# Predictions of a model fitted to DFT for materials that may not exist (not calculations)

ML-r²SCAN gives TiLi2N2 (C2, No. 5) an ε_∞ of 6.0.